Predictions of a model fitted to DFT for real and hypothetical materials (not simulated directly).

Crystal  Symmetry  Functional  Predicted band gap [eV]
monoclinic Ca2CrZrO6  P21/c  ML-HSE06 hybrid DFT  2.3